* Ag2 In1 Zn1 in Pmmn: ML-r²SCAN+rVV10 Young's modulus 72 GPa
* TbNiSi in P63/mmc: ML-r²SCAN Young's modulus 123 GPa
* MgY2Hf4Se12 in P321: ML-r²SCAN+rVV10 Young's modulus 60 GPa
* Pt4AuGa3 in P4/mmm: ML-r²SCAN Young's modulus 132 GPa
* ordered InSe0.75S0.25 in R3m: ML-r²SCAN+rVV10 Young's modulus 36.2 GPa
* Co4 Os2 Pd2 Sc7 in P-1: ML-r²SCAN Young's modulus 155 GPa
* F8 Ni3 Tl2 in R-3m: ML-r²SCAN+U Young's modulus 36.9 GPa
* O6 Pt2 Sr1 in P-31m: ML-r²SCAN Young's modulus 104 GPa
* As7 La2 Ni1 Sr2 Ta2 in Immm: ML-GGA-PBEsol Young's modulus 87 GPa
* P6 Zr5 in Cmmm: ML-r²SCAN Young's modulus 181 GPa
* Ga3BaO in Pm-3m: ML-GGA-PBEsol Young's modulus 97 GPa
* Li4BiAs3SO11 in P1: ML-r²SCAN Young's modulus 61 GPa
* Sb5 Te3 W4 in P1: ML-r²SCAN Young's modulus 145 GPa
* Sr3PdNi8 in P-4m2: ML-r²SCAN Young's modulus 103 GPa
* Al1 Bi1 S5 Sr2 in Cmc2_1: ML-r²SCAN Young's modulus 63 GPa
* As9 Co6 Eu3 P2 Te1 V6 in R3m: ML-r²SCAN Young's modulus 134 GPa